Output of a DFT surrogate for known or invented materials:

Formula; Symmetry; Case; Theory; Remark; Result
Ca4TiO5; Pnma, orthorhombic; -; ML-r2SCAN+U and HSE06; -; electronic part of the relative permittivity (εel) 4.18
amorphous Si19.7Al11.7W5.1O46.4N17.2; -; -; ML-r2SCAN+rVV10; a learned potential made the glass; density 3.66 g cm⁻³
CaAs7; P21/c, monoclinic; (10-1) slab, from the bulk band edges; ML-HSE06 hybrid DFT; -; ionization energy 4.67 eV
YTiNbMoWO12; P-1; -; ML-r2SCAN meta-GGA; -; εs 20.5
WRe3ON7H4; Pmc21; (001) surface; ML-r2SCAN meta-GGA; -; ionization energy 3.65 eV
Hf4Cd2N; Fd-3m; -; ML-r2SCAN, from the Fermi surface; -; mean plasma energy ħω_p 2.03 eV
amorphous Fe-Cu-Te-Si (11 at.% Cu, 8 at.% Te and 8 at.% Si, balance Fe); -; -; ML-r2SCAN meta-GGA; a learned potential made the glass; density 7.46 g cm⁻³
W2Ni3IrGa2; P-4m2; -; ML-r2SCAN meta-GGA; -; predicted band gap 0.00 eV
amorphous silicon zinc zirconium oxide (Si0.68Zn0.29Zr0.03O1.71); -; -; ML-r2SCAN+rVV10; a learned potential made the glass; density 2.94 g cm⁻³
K6Si2OS6; P21/c, monoclinic; -; ML-r2SCAN+rVV10; -; E_form -1.57 eV per atom
KNaGeF6; P312, trigonal; -; ML-r2SCAN meta-GGA; -; hole effective mass 42 m_0
In2SnSe5; C2, monoclinic; -; ML-r2SCAN+rVV10; -; predicted band gap 1.00 eV
iron(II) sulfide (FeS); Pnnm, orthorhombic; sulfur vacancy (V_S) diffusion, ion charge: -2, path: the easiest; ML-r2SCAN on a learned potential's paths; -; diffusion energy barrier 1.18 eV
K4Na2BeZnO5; C2/m, monoclinic; -; ML-r2SCAN meta-GGA; -; hole effective mass 10.9 m_0
K2TaF6; C2/m; -; ML-r2SCAN meta-GGA; -; effective mass of electrons 18.9 m_0
SnAt2; P-3m1, trigonal; -; ML-DD-r2SCANH with spin-orbit coupling; -; predicted band gap 1.42 eV